Estimates, from a fitted model

compound | ML-estimated total thermal conductivity [W m⁻¹ K⁻¹]
Pr<sub>3</sub>In<sub>5</sub>O<sub>12</sub> 5.1
AgGaS<sub>1.2</sub>Se<sub>0.8</sub> 0.71
CoBr 3.0
Fe<sub>3</sub>Se<sub>4</sub>O<sub>10</sub>F<sub>2</sub> 2.3
Cd<sub>0.61</sub>Mn<sub>0.39</sub>Te 1.5
cubic Co<sub>0.4</sub>CuSn<sub>1.6</sub>S<sub>4</sub> (Fd-3m) 1.1
Cs2NaSc2In3Se9 0.63
GdBa4Sb3O10 (Cm) 1.1
Ba<sub>4</sub>ZrIr<sub>3</sub>O<sub>12</sub> 1.6
CdSc<sub>2</sub>Se<sub>2</sub>S<sub>2</sub> 2.7
Sn<sub>0.93</sub>Ge<sub>0.1</sub>S<sub>2</sub> 2.7
Ag3Si2Te6 (P-31c) 0.49
Dy3InSe6 0.9
Sr<sub>2</sub>Ir<sub>0.7</sub>Ru<sub>0.3</sub>O<sub>4</sub> 1.8
SnSiO<sub>4</sub> 20
SmRe<sub>2.94</sub>Ta<sub>0.06</sub>O<sub>12</sub> 2.1
Lu<sub>3</sub>Fe<sub>5</sub>O<sub>12</sub> 5.8
Sm3Gd5O12 2.5
LiY<sub>0.3</sub>Lu<sub>0.7</sub>F<sub>4</sub> 3.9
Cd<sub>0.61</sub>Sr<sub>0.39</sub>F<sub>2</sub> 2.0
C0.4Ru0.6 22
KTlBr<sub>2</sub> 0.59
Li<sub>4</sub>RhO<sub>4</sub> 4.0
Ge4Se3S (R3m) 1.1